crystal	symmetry	functional	νd
monoclinic potassium chlorostannate	-	ML-r2SCAN+rVV10 shifted to the HSE06 gap	33.1
BeMg3Cs4I12	P63	ML-r2SCAN+rVV10 shifted to the HSE06 gap	24.9
cobaltous iodide	R-3m	ML-r2SCAN+U+rVV10 shifted to the HSE06 gap	12.7
RbGe2NpCl6	C2221	ML-r2SCAN+rVV10 shifted to the HSE06 gap	18.9